Estimates, from a fitted model

Columns: ML-estimated in-plane lattice constant [ångströms]; ML-estimated Debye temperature θ_D [K]; ML-estimated formation energy [eV/atom]
NbSbSe (P2<sub>1</sub>3, no. 198) | 6.59 310 -0.59
Zn<sub>2</sub>Cs<sub>3</sub>F<sub>7</sub> (I4/mmm, no. 139) | 4.428 240 -2.9
Mo<sub>2</sub>Os<sub>0.8</sub>Fe<sub>0.2</sub>C<sub>2</sub> (P4/mbm, no. 127) | 5.920 500 -0.08
Mn3Si0.1P0.9 (I-4) | 9.42 420 -0.44
Eu<sub>3.9</sub>Sc<sub>0.1</sub>Cl<sub>6</sub>O (P6<sub>3</sub>mc, no. 186) | 9.32 220 -2.9
Zr<sub>0.7</sub>Ti<sub>0.3</sub>C<sub>0.96</sub> (Fm-3m, no. 225) | 4.480 740 -1.0
Hg<sub>6</sub>SnP<sub>4</sub>Br<sub>6</sub> (P2<sub>1</sub>3, no. 198) | 11.01 140 -0.43
Pd<sub>2</sub>HgO<sub>4</sub> (I4<sub>1</sub>/a, no. 88) | 8.45 260 -0.58
RhW<sub>2</sub>Mn<sub>2</sub> (Fd-3m, no. 227) | 6.49 350 -0.08
CuInLiF<sub>6</sub> (P321, no. 150) | 5.541 370 -2.5
Ge<sub>0.98</sub>W<sub>0.02</sub> (P6<sub>3</sub>/mmc, no. 194) | 5.628 330 0.03
Mo<sub>2</sub>BaCs<sub>2</sub>O<sub>8</sub> (R-3m, no. 166) | 6.36 220 -2.4
CuCrF<sub>6</sub> (R-3, no. 148) | 4.972 350 -2.3
Mg<sub>2</sub>HfN<sub>3</sub> (P-3m1, no. 164) | 3.386 590 -1.5
Er16Al12Au (P-62m) | 9.46 270 -0.49
Si<sub>0.144</sub>Sn<sub>0.848</sub>Pd<sub>2.672</sub>Au<sub>0.336</sub> (Pm-3m, no. 221) | 4.125 270 -0.51
BaCl<sub>2</sub>O<sub>6</sub> (Pa-3, no. 205) | 7.61 230 -0.9
YAg3H6 (R32) | 6.93 270 -0.09
Hf<sub>4</sub>Li<sub>2</sub>N (Fd-3m, no. 227) | 10.63 260 -0.62
LuSc3In12 (Pm-3m) | 4.595 190 -0.44
Pr3ZnAs5 (P63/mcm) | 7.98 270 -1.2
Sr<sub>1.15</sub>Ba<sub>0.85</sub>CoO<sub>2</sub>Cu<sub>2</sub>S<sub>2</sub> (I4/mmm, no. 139) | 4.021 270 -1.6
Re<sub>0.75</sub>Os<sub>0.25</sub> (P6<sub>3</sub>/mmc, no. 194) | 3.027 430 -0.12
Eu<sub>4</sub>Na<sub>5</sub>Si<sub>4</sub>O<sub>16</sub>F (I-4, no. 82) | 8.89 440 -3.1